Compound & Symmetry & Case & Method & Remark & Result \\
\hline
cadmium sulfide CdS & P6_3mc, #186 & V(S) migration, ion charge: -2, path: the easiest & ML-r2SCAN on a learned potential's paths & - & migration barrier Em 1.2 eV \\
amorphous ZrO2 with a crystalline W3Ta metal gate & - & - & ML-r2SCAN & a learned potential made the glass & unrelaxed W_sep 3.5 J/m2 \\